Machine-learning estimates for possibly hypothetical materials (not first-principles results):

RhSnS$_{3}$ (P2$_{1}$/m)
functional: ML-hybrid DFT (HSE06)
predicted E$_{gap}$: 0.00 eV